Machine-learning estimates, not calculations

1. orthorhombic Si2N2O, Cl on the N site next to the O vacancy: ML-HSE06 binding energy for Cl_N(0) + v_O(0) → Cl_N–v_O(0) 0.81 eV
2. ZrN (Fm-3m), Pd_Zr-V_Zr pair, rock-salt: surrogate r2SCAN kinetic barrier to long-range diffusion 3.09 eV
3. SnO (P4/nmm), mobile interstitial Ba [+2], tetragonal: estimated r2SCAN diffusion barrier 0.76 eV
4. 4H-SiC, single F atom replacing C and Fe at an interstitial site side by side: ML-predicted HSE06 (remark: shallow levels aren't counted) +1/0 charge-state transition energy above the VBM 2.3 eV
5. wurtzite GaN (P63mc), nearest-neighbor pair of a vacancy on the Ga site and Mo in place of one Ga atom: ML-estimated HSE06 binding energy (positive if they attract) (Fermi level at the valence band's top) 0.05 eV
6. monoclinic ZrO2, N(i)(-1): ML-estimated HSE06 long-range migration barrier 2.01 eV
7. zinc-blende ZnS, Ca on Zn's site next to interstitial Cr: ML-estimated HSE06 binding energy for E_F pinned at mid-gap 0.2 eV
8. BAs (F-43m), Mn_B with a neighbouring V_B in charge state +2, zinc-blende: surrogate r2SCAN kinetic barrier to long-range diffusion 3.77 eV
9. polar orthorhombic HfO2 (Pca21), first-neighbour pair formed by one Mn atom in place of a host Hf atom and the Mn-on-Hf substitution: ML-HSE06 binding energy for E_F pinned at mid-gap 0.28 eV
10. quartz (SiO2) (P3221), C_O substitution next to Nb substituting for Si: ML-predicted HSE06 binding energy (positive if they attract) (C_O(-2) + Nb_Si(0) → C_O–Nb_Si(-2)) 1.39 eV
11. zinc-blende GaAs (F-43m), silicon substituting for gallium beside substitutional antimony on the gallium sublattice: ML-predicted HSE06 binding energy (positive if they attract) (Sb_Ga(+2) + Si_Ga(+1) → Sb_Ga–Si_Ga(+3)) -0.56 eV
12. C-type Y2O3, interstitial Mn adjacent to Sc occupying one Y site: ML-estimated HSE06 complex binding energy, Sc_Y(0) + Mn_i(0) → Sc_Y–Mn_i(0) 0.3 eV